According to ML-r2SCAN meta-GGA, CsInMo2O8 in P-3m1 has a r2SCAN gap without the coupling of 4.67 eV.

According to ML-r2SCAN meta-GGA, Si10H8Se2O5 in Ima2 has a r2SCAN gap without the coupling of 3.08 eV.

According to ML-r2SCAN meta-GGA, monoclinic CsSO2 in P2/c has a r2SCAN gap without the coupling of 2.83 eV.

According to ML-r2SCAN meta-GGA, monoclinic Mg3Ag2Te4 in C2/m has a r2SCAN gap without the coupling of 1.50 eV.

According to ML-r2SCAN meta-GGA, monoclinic K2SmBiSe4 in P2/m (remark: 4f levels left out) has a r2SCAN gap without the coupling of 2.14 eV.

At the ML-r2SCAN meta-GGA level, trigonal Cs2PtAs2S6 in P-3 shows a r2SCAN gap without the coupling of 1.25 eV.

At the ML-r2SCAN meta-GGA level, triclinic Sr2P2SiO9 in P-1 shows a r2SCAN gap without the coupling of 6.15 eV.

At the ML-r2SCAN meta-GGA level, orthorhombic Ca2PtO3 in Immm shows a r2SCAN gap without the coupling of 0.76 eV.

At the ML-r2SCAN meta-GGA level, rhombohedral Ca2ZnWO6 in R3 shows a r2SCAN gap without the coupling of 3.46 eV.

According to ML-r2SCAN meta-GGA, monoclinic Rb2Rh2Se3S in C2 has a r2SCAN gap without the coupling of 0.90 eV.

According to ML-r2SCAN meta-GGA, tetragonal CsInCl4 in I4_1/a has a r2SCAN gap without the coupling of 4.42 eV.

At the ML-r2SCAN meta-GGA level, rhombohedral NaPrTe2 in R-3m (remark: 4f levels left out) shows a r2SCAN gap without the coupling of 1.42 eV.

According to ML-r2SCAN meta-GGA, Sr3Mg2Cu2As4 in P-3m1 has a r2SCAN gap without the coupling of 0.62 eV.

At the ML-r2SCAN meta-GGA level, cubic HfFeIrAl in F-43m shows a r2SCAN gap without the coupling of 0.56 eV.

At the ML-r2SCAN meta-GGA level, Ba3V6Bi2O21 in P-1 shows a r2SCAN gap without the coupling of 3.18 eV.

At the ML-r2SCAN meta-GGA level, tetragonal TlCu2SbS4 in I-42m shows a r2SCAN gap without the coupling of 0.77 eV.

According to ML-r2SCAN meta-GGA, triclinic C7H12Li2O11S in P-1 has a r2SCAN gap without the coupling of 2.94 eV.

At the ML-r2SCAN meta-GGA level, cubic Na3VS4 in P-43m shows a r2SCAN gap without the coupling of 2.12 eV.

At the ML-r2SCAN meta-GGA level, orthorhombic SnBrF in Pnma shows a r2SCAN gap without the coupling of 3.19 eV.

According to ML-r2SCAN meta-GGA, monoclinic CaAl2Si2O8 in C2/c has a r2SCAN gap without the coupling of 5.53 eV.

At the ML-r2SCAN meta-GGA level, trigonal Pb2MgCl6 in P-3 shows a r2SCAN gap without the coupling of 4.30 eV.

According to ML-r2SCAN meta-GGA, orthorhombic Na2PdS2 in Cmc2_1 has a r2SCAN gap without the coupling of 1.21 eV.

According to ML-r2SCAN meta-GGA, triclinic C13H16WIN2 in P-1 has a r2SCAN gap without the coupling of 1.60 eV.

According to ML-r2SCAN meta-GGA, triclinic YPSeO3 in P1 has a r2SCAN gap without the coupling of 3.61 eV.

At the ML-r2SCAN meta-GGA level, AgBF4 in Cmcm shows a r2SCAN gap without the coupling of 3.46 eV.

At the ML-r2SCAN meta-GGA level, orthorhombic K2S in Ccce shows a r2SCAN gap without the coupling of 2.79 eV.

According to ML-r2SCAN meta-GGA, orthorhombic ThSc6Ta4Ge3N18 in Cmc2_1 has a r2SCAN gap without the coupling of 0.91 eV.

At the ML-r2SCAN meta-GGA level, tetragonal Hf3Pt4As4 in I-42m shows a r2SCAN gap without the coupling of 0.68 eV.

At the ML-r2SCAN meta-GGA level, tetragonal Cs2SeBr4 in I4/mmm shows a r2SCAN gap without the coupling of 2.12 eV.

According to ML-r2SCAN meta-GGA, triclinic Li18H15BrF3PO in P1 has a r2SCAN gap without the coupling of 3.28 eV.

According to ML-r2SCAN meta-GGA, rhombohedral Ca2Hf7O16 in R-3 has a r2SCAN gap without the coupling of 4.92 eV.

According to ML-r2SCAN meta-GGA, La2AsO5F in P21/c has a r2SCAN gap without the coupling of 5.33 eV.